Estimates for ideal, clean interfaces

We ran ML-estimated r²SCAN+rVV10 on orthorhombic SrZrO3(010) on a tetragonal BaTiO3(100) substrate and found that its work of separation is 3.09 J/m².
When Pd(111) on SiC(10−10) (4H structure) is calculated with ML-estimated r²SCAN+rVV10 (remark: this method failed its lab check), the work of separation is 3.56 J/m².
When NaF(100) on a ZnP2(001) substrate is calculated with ML-estimated r²SCAN+rVV10, the work of separation is 0.35 J/m².
When Fm-3m ScAs(100) on F-43m VFeSb(100) is calculated with ML-estimated r²SCAN+rVV10 (remark: this method failed a lab check: work of separation), the work of separation is 2.65 J/m².
We ran ML-estimated r²SCAN+rVV10 on Fddd TiSi2(010) on Pbam Ru5Si3(100) and found that its work of separation is 4.69 J/m².
When SrPd5(11-21) on a Ge2ON2(010) substrate is calculated with ML-estimated r²SCAN+rVV10 (remark: this method failed a lab check: work of separation), the work of separation is 2.42 J/m².
When In(110) on an InGaAs2(112) [zincblende (110)] substrate is calculated with ML-estimated r²SCAN+rVV10 (remark: this method failed a lab check: work of separation), the work of separation is 0.83 J/m².
When the Ag(111)/Mo-terminated SrMoO3(001) interface is calculated with ML-estimated r²SCAN+rVV10 (remark: this method has passed no lab check, and failed one on pairs that react), the work of separation is 1.33 J/m².
When SrRuO3(010) on a GaP(100) substrate is calculated with ML-estimated r²SCAN+rVV10 (remark: this method failed a lab check: work of separation), the work of separation is 2.04 J/m².
When Co2MnSi(111) on a Sm2O2Te(101) substrate is calculated with ML-estimated r²SCAN+rVV10 (remark: this method failed a lab check: work of separation), the work of separation is 2.05 J/m².
When Pt(100) on a TiS3(10-1) substrate is calculated with ML-estimated r²SCAN+rVV10 (remark: this method failed a lab check: work of separation), the work of separation is 1.97 J/m².
When the Rh(111)/YB2(10−11) interface is calculated with ML-estimated r²SCAN+rVV10 (remark: this method has passed no lab check, and failed one on pairs that react), the work of separation is 4.25 J/m².
We ran ML-estimated r²SCAN+rVV10 on Cmcm ScGe(010) on Pmmn RuB2(100) and found that its work of separation is 2.63 J/m².
We ran ML-estimated r²SCAN+rVV10 on SrMg(110) on a Ti2N(111) substrate and found that its work of separation is 1.76 J/m².
We ran ML-estimated r²SCAN+rVV10 on LaSn3(111) on a Nb3Se4(11-20) substrate and found that its work of separation is 0.93 J/m².
When MnIr(110) on a Pd20Te7(11-20) substrate is calculated with ML-estimated r²SCAN+rVV10, the work of separation is 3.25 J/m².
When R-3m Bi2Se3(0001) on P-3m1 SrMg2Sb2(0001) is calculated with ML-estimated r²SCAN+rVV10, the work of separation is 0.41 J/m².
We ran ML-estimated r²SCAN+rVV10 on Pbcn W2C(010) on P212121 ZnO2H2(001) (remark: this method failed a lab check: work of separation) and found that its work of separation is 2.37 J/m².
We ran ML-estimated r²SCAN+rVV10 on Bi2S3(100) on a K2HgO2(001) substrate and found that its work of separation is 0.25 J/m².
We ran ML-estimated r²SCAN+rVV10 on Cmc21 Zn2PN3(100) on P2/c GdTaO4(001) and found that its work of separation is 1.83 J/m².
We ran ML-estimated r²SCAN+rVV10 on TmMg(110) on a SrPd2(110) substrate and found that its work of separation is 2.86 J/m².
We ran ML-estimated r²SCAN+rVV10 on Ni3Si(111) on a Ta3AlC2(0001) substrate and found that its work of separation is 5.13 J/m².
We ran ML-estimated r²SCAN+rVV10 on orthorhombic BiVO4(010) on a tetragonal HfO2(100) substrate and found that its work of separation is 1.29 J/m².
When Ta2C(01-11) on a RuB2(110) substrate is calculated with ML-estimated r²SCAN+rVV10, the work of separation is 4.36 J/m².
We ran ML-estimated r²SCAN+rVV10 on BaCl2(001) on a BeO(10-10) substrate and found that its work of separation is 0.46 J/m².
We ran ML-estimated r²SCAN+rVV10 on TaO2(100) on a PbO(100) substrate (remark: this method failed a lab check: work of separation) and found that its work of separation is 0.44 J/m².
When I4/m Nb5Te4(110) on Pbca ZnAs(010) is calculated with ML-estimated r²SCAN+rVV10 (remark: this method failed a lab check: work of separation), the work of separation is 0.73 J/m².
When Fm-3m VN(100) on I41/amd Sn(101) is calculated with ML-estimated r²SCAN+rVV10, the work of separation is 0.91 J/m².
When NiF2(101) on a TiO2(101) [I4_1/amd] substrate is calculated with ML-estimated r²SCAN+rVV10, the work of separation is 0.76 J/m².
We ran ML-estimated r²SCAN+rVV10 on IrO2(110) on an Y6WO12(01-12) substrate (remark: this method failed a lab check: work of separation) and found that its work of separation is 1.93 J/m².
When P42/nmc HfO2(101) on P63/mmc K3Bi(0001) is calculated with ML-estimated r²SCAN+rVV10, the work of separation is 0.66 J/m².
We ran ML-estimated r²SCAN+rVV10 on Sb(0001) on a hexagonal ZnS(10-10) [4H polytype] substrate (remark: this method failed a lab check: work of separation) and found that its work of separation is 0.3 J/m².